Q: What does ML-r2SCAN+U give for rhombohedral K2RbMo3F12 in R-3m, No. 166?
A: The electron effective mass m* is 1.18 mₑ.

Task: estimate the ML-r2SCAN result for monoclinic Li9Ge5H6Br25 in C2, No. 5.
Answer: electron effective mass m* 1.67 mₑ

Q: What does ML-r2SCAN+rVV10 give for tetragonal Sr9MnBi2Te3S5 in I4/mcm, No. 140?
A: The electron effective mass m* is 0.86 mₑ.

Q: What does ML-r2SCAN+rVV10 give for monoclinic Tl2Ge2PdS5 in Cm, No. 8?
A: The electron effective mass m* is 0.66 mₑ.

Q: What does ML-r2SCAN+rVV10 give for trigonal SnHfCl6 in P-31c, No. 163?
A: The electron effective mass m* is 4.1 mₑ.

Task: estimate the ML-r2SCAN+rVV10 result for monoclinic Cs2HgSnSe2S2 in C2/c, No. 15.
Answer: electron effective mass m* 0.39 mₑ

Task: estimate the ML-r2SCAN+rVV10 result for Ca9Ce4Th3Zr2As18 in R3.
Answer: electron effective mass m* 25.6 mₑ

Task: estimate the ML-r2SCAN+rVV10 result for monoclinic C10H21BrN2O in P21, No. 4.
Answer: electron effective mass m* 3.7 mₑ